Surrogate-model predictions

fcc Ni (100)/cubic TiN (100); estimated r²SCAN+rVV10; work of separation: 2.6 J/m²
Pbcn Mo2C(101) on P21/m V2O5(001); estimated r²SCAN+rVV10 (remark: this method failed a lab check: work of separation); work of separation: 3.17 J/m²